crystal, space group, case, method, remark, result
BiSnAu4, "C2/m, no. 12", -, ML-DFT-r2SCAN, -, imaginary part of the interband dielectric function at 3 eV 10.0
CaFe, Cmcm, -, ML-DFT-r2SCAN, "probably metallic, and in good metals electrons carry most of the heat", amorphous limit of the lattice thermal conductivity 0.604 W m-1 K-1
MnNb3B7, "Cmcm, no. 63", -, ML-DFT-r2SCAN, -, imaginary part of the interband dielectric function at 2 eV 25.3
LaBiNa4, P6/mmm, -, ML-DFT-r2SCAN, -, ρλ figure of merit along the worst transport axis 87 ×10⁻¹⁶ Ω m²
Ba3Mn2PdO9, P63/mmc, at 300 K, ML-r2SCAN+U, -, "κL,c 4.4 W m-1 K-1"
ZnPd2Ho2, "P4/mbm, no. 127", -, ML-DFT-r2SCAN, -, R(450 nm) 47.1 %
P3121 GeO2(10-11) on Pmc21 InGaN2(010) [wurtzite (10-10)], -, -, ML-r2SCAN+rVV10, -, shortest nearest-neighbour distance across the interface 1.83 Å
RhMg11Y, "C2/m, no. 12", -, ML-DFT-r2SCAN, -, imaginary part of the interband dielectric function at 2 eV 17.5